Estimates, from a fitted model

Columns: ML-estimated total thermal conductivity [W/(m K)]; ML-estimated melting point T_m [kelvins]; ML-estimated enthalpy of formation [eV/atom]; ML-estimated volume per atom [Å³ per atom]; ML-estimated polycrystalline Young's modulus [GPa]
Eu0.87Sr0.13S: 2.2, 2100, -2.45, 26.6, 80
Cr2In0.86Cu0.14Se4: 1.8, 1300, -0.67, 22.0, 67
NbGd3O7: 1.0, 2300, -3.59, 13.64, 180
B0.75La0.25CuSeO: 1.6, 1200, -1.43, 16.35, 58
Al0.14I0.86: 0.60, 390, -0.44, 44.6, 10
Pd3Hf3P4: 5.0, 1800, -1.07, 15.80, 170
FeYH9BrO7: 2.1, 720, -1.47, 10.24, 50
Sr4Nb3F23: 1.4, 930, -3.69, 13.49, 65
Zn0.97Be0.03Te: 7.8, 1500, -0.59, 27.9, 62
As2Sb2Te3Se3: 0.68, 780, -0.14, 27.6, 45
ZnSiSb2: 13, 940, -0.06, 27.0, 80
HfNb0.05Ti0.95: 18, 1900, -0.03, 20.0, 120
HfCo0.9Pd0.1Sb: 8, 1900, -0.71, 18.59, 200
Sn2CrS4 (Cc, monoclinic): 1.0, 1000, -0.62, 21.7, 53
MgSrSiO4: 2.3, 2000, -3.34, 12.96, 140
FeSiAg9Se8: 0.32, 990, -0.25, 22.0, 36
BiPS3: 1.0, 840, -0.32, 23.9, 37
V2Y2SiO10: 5.4, 1800, -3.17, 12.36, 150
CsGeSbO5 (C2/c, monoclinic): 2.6, 1500, -1.92, 15.92, 110
Cd0.9Zn0.1SiP2 (I-42d, tetragonal): 11, 1400, -0.29, 20.9, 110
AgGa2LiS4: 1.9, 1200, -0.94, 20.6, 60
Ag3SbS4: 0.49, 910, -0.17, 23.6, 32
InGeS3: 1.9, 1100, -0.61, 22.4, 48
Ag0.85Na0.15CoO2 (R-3m, rhombohedral): 5.1, 1500, -1.00, 10.92, 130